Neural-network predictions for materials that may not exist (not first-principles results)

Calculations on crystalline Nb3TiC4 on amorphous ZrO2 with 4.5 O/nm² between them with ML-r2SCAN (remark: a learned potential made the glass) yield a unrelaxed work of separation of 3.64 J/m². With ML-r²SCAN+rVV10 with HSE06 band edges, we obtain for cubic LaS (100) on tetragonal MgSiAs2 (110), lattice match 3 (remark: this method failed a lab check) an electron barrier of 0.73 eV. Calculations on Pb2SmGa3O8 [Pn-3m] with ML-r2SCAN yield a static dielectric constant of 18.5. Calculations on Ta in dilute solid solution in Sn [R-3m] with ML-r²SCAN+rVV10 yield a heat of solution from its element of 2.78 eV. With ML-r²SCAN with HSE06 band edges, we obtain for U vacancy in Li4UO5 [I4/m] (remark: further charges may be stable) a transition level above valence band (+1/0) of 1.48 eV. With ML-r2SCAN, we obtain for a stack with a mixed oxide of actinium (75%) and tungsten (25%) between amorphous SiO2 and amorphous HfO2 (remark: a learned potential made the glass; this method failed a lab check; the HfO2 is largely crystalline) a threshold shift of -0.513 V. Calculations on Hg2BeS3 [Cc] (temp. 300 K) with ML-r²SCAN+rVV10 yield an isotopically pure lattice thermal conductivity of 0.69 W/(m K). With ML-r2SCAN, we obtain for a (1 0 0)-oriented Rh2MgSn surface [I4/mmm] a surface energy of 1.47 J/m2.